Machine-learning estimates for known or invented materials (not simulated directly).

We ran ML-HSE on NpTmSr2O6(101) (P21/c) (from the bulk band edges) (remark: 4f levels left out) and found that its VBM depth below vacuum is 4.5 eV.
We ran ML-HSE06+D3 on Mo3S7Br4 (R-3m) and found that its ΔHf is -0.7 eV/atom.